| Crystal | Space group | Functional | ΔHf [eV per atom] |
|---|---|---|---|
| Lu10HfTiN12 (lutetium hafnium titanium nitride) | Pm, monoclinic | ML-DFT (r2SCAN) | -1.98 |
| La3TaO7 (lanthanum tantalum oxide) | I-42m, tetragonal | ML-hybrid DFT (HSE06) | -3.46 |
| intermetallic Ba2AgCa4Zn3 | P-4m2, tetragonal | ML-DFT (r2SCAN) | -0.14 |
| La2ZrTi2Bi2O12 | P-1 | ML-HSEsol | -2.92 |
| Ac2I2BrClF2 | R3m | ML-r2SCAN+rVV10 | -3.06 |
| Mg8Sc5In2GaCu2 | Pmm2, orthorhombic | ML-DFT (r2SCAN) | -0.22 |
| HfTaGa | Fmmm | ML-DFT (r2SCAN) | -0.42 |
| MnGeSbO6 | P321, trigonal | ML-HSE06+D3 | -1.69 |